Rough figures, taken from calculations and perturbed at random.

What does approximate r²SCAN+rVV10 with HSE06 band edges give for the conduction band step from the substrate to the film of I-42d MgGeP2(100) on Cmcm Ta3N5(110)? about 0.46 eV.
For WO3 (001) covered by Rb2PbCl6 (100), the approximate r²SCAN+rVV10 with HSE06 band edges conduction band step from the substrate to the film is 1.3 eV.
For R-3m RbLaO2(10-14) on P-4m2 AlInAs2(112) [zincblende (110)], the approximate r²SCAN+rVV10 with HSE06 band edges conduction band step from the substrate to the film is 2.16 eV.
For Fm-3m PbTe(111) on P63/mmc Zr2N2S(0001), approximate r²SCAN+rVV10 with HSE06 band edges gives the conduction band step from the substrate to the film as about 0.20 eV.
For PbO (100) covered by GeSe (100), approximate r²SCAN+rVV10 with HSE06 band edges gives the conduction band step from the substrate to the film as about -0.25 eV.
According to approximate r²SCAN+rVV10 with HSE06 band edges, the conduction band step from the substrate to the film for SiO2 (110) [I-42d] covered by ZnSe (100) equals -2.15 eV.
For CaSe (100) covered by BaGeO3 (001), the approximate r²SCAN+rVV10 with HSE06 band edges conduction band step from the substrate to the film is -0.86 eV.
According to approximate r²SCAN+rVV10 with HSE06 band edges, the conduction band step from the substrate to the film for GaSb (110) covered by LaYO3 (001) equals about 3.29 eV.
The approximate r²SCAN+rVV10 with HSE06 band edges conduction band step from the substrate to the film for I-42d AgAlTe2(110) on P21/m In6S7(001) is about 0.95 eV.
We report the approximate r²SCAN+rVV10 with HSE06 band edges conduction band step from the substrate to the film for Li3NbO4 (110) covered by AlF3 (10-14) as about 1.57 eV.
Question: For Fd-3m MgAl2O4(110) on P-4m2 InGaAs2(112) [zincblende (110)], what is the conduction band step from the substrate to the film in approximate r²SCAN+rVV10 with HSE06 band edges? Answer: about 2.48 eV.
Approximate r²SCAN+rVV10 with HSE06 band edges puts the conduction band step from the substrate to the film for F-43m BeS(100) on Fm-3m SrS(100) at 1.67 eV.
Going by approximate r²SCAN+rVV10 with HSE06 band edges, the conduction band step from the substrate to the film for R-3m CdCN2(11-20) on P63/mmc BaAgSb(0001) should be about 1.1 eV.
In this work, the conduction band step from the substrate to the film for SrMg2Bi2 (10-11) covered by Si2N2O (010) at the approximate r²SCAN+rVV10 with HSE06 band edges level is about 3.43 eV.
Question: For RbNdO2 (10-14) covered by LiCl (100) (remark: 4f levels left out), what is the conduction band step from the substrate to the film in approximate r²SCAN+rVV10 with HSE06 band edges? Answer: about 0.89 eV.
The conduction band step from the substrate to the film that approximate r²SCAN+rVV10 with HSE06 band edges assigns to RuAl2 (101) covered by Sr2Ge (001) is about -0.76 eV.
For SrO (100) covered by AlNbO4 (001), the conduction band step from the substrate to the film at the approximate r²SCAN+rVV10 with HSE06 band edges level of theory is about -1.08 eV.
